amorphous 43.1B2O3–46.2SiO2–10.8Al2O3 (mol%)
functional: ML-r2SCAN+rVV10
remark: a learned potential made the glass
Young's modulus: 41 GPa

amorphous 49.5ZnO–40.7GeO2–6Ga2O3–3.8Al2O3 (mol%)
functional: ML-r2SCAN+rVV10
remark: a learned potential made the glass
Young's modulus: 85 GPa

amorphous Zn70Ga23In7 oxide
functional: ML-r2SCAN+rVV10
remark: a learned potential made the glass
Young's modulus: 94 GPa

amorphous 84.4TiO2–15.6La2O3 (mol%)
functional: ML-r2SCAN+rVV10
remark: a learned potential made the glass
Young's modulus: 108 GPa

amorphous Al57La43 oxide
functional: ML-r2SCAN+rVV10
remark: a learned potential made the glass
Young's modulus: 97 GPa

amorphous Mg62Ti38 oxide
functional: ML-r2SCAN+rVV10
remark: a learned potential made the glass
Young's modulus: 123 GPa

a-Fe65Co10B20W5
functional: ML-r²SCAN
remark: a learned potential made the glass; the modulus is about 15% above a fully relaxed glass's
Young's modulus: 181 GPa

amorphous Si57La27Al16 oxide
functional: ML-r2SCAN+rVV10
remark: a learned potential made the glass
Young's modulus: 75 GPa